{"formula": "CLa6Sb2", "sg": "P2_1/c", "xc": "ML-DFT (r2SCAN)", "formation energy per atom [eV atom⁻¹]": -0.77}
{"formula": "bilayer GeLu2Te4", "xc": "ML-r²SCAN+rVV10", "remark": "this method failed a lab check", "work of separation W_sep [J/m^2]": 0.297}
{"formula": "Ca (001)/TiO2-terminated SrTiO3 (001) interface", "xc": "ML-r²SCAN+rVV10", "remark": "this method failed a lab check", "W_sep [J/m^2]": 2.31}
{"formula": "non-crystalline Si0.74Sr0.22N0.04 (2.336 g/cc)", "xc": "ML-r²SCAN+rVV10", "remark": "a learned potential made the glass", "tensile modulus [GPa]": 76}
{"formula": "amorphous hafnium-silicon-boron (10 at.% Hf, 76 at.% Si and 14 at.% B)", "xc": "ML-DFT (r2SCAN)", "remark": "a learned potential made the glass", "formation energy relative to the pure elements [eV atom⁻¹]": 0.17}
{"formula": "TiSi (210) on top of Ag3PS4 (100)", "xc": "ML-r²SCAN+rVV10", "remark": "this method failed a lab check", "W_sep [J/m^2]": 1.22}
{"formula": "HfK4Te4", "sg": "C2/m", "xc": "ML-DFT (r2SCAN)", "effective mass (holes) [mₑ]": 2.34}
{"formula": "crystalline Co3AlC4 gate electrode on a-ZrO2, with 7 O/nm² at the interface", "xc": "ML-DFT (r2SCAN)", "remark": "a learned potential made the glass; this method failed a lab check", "metal gate effective work function [eV]": 4.17}
{"formula": "F12Mg3Mo2", "sg": "P-42_1m", "xc": "ML-DFT (r2SCAN)", "predicted E_gap [eV]": 2.56}
{"formula": "LaRhS", "sg": "C2/m", "xc": "ML-hybrid DFT (HSE06)", "predicted E_gap [eV]": 0.00}
{"formula": "β-Al0.75In0.5Ga0.75O3/β-Al0.75In0.25GaO3 on β-Al0.25Ga1.75O3(010)", "xc": "an ML model of a dielectric-dependent hybrid + SOC", "remark": "this method failed a lab check", "VBM of the first layer relative to the second layer [eV]": 0.04}
{"formula": "Mg3ZnGa4Ir8", "sg": "Pmma", "xc": "ML-DFT (r2SCAN)", "predicted E_gap [eV]": 0.00}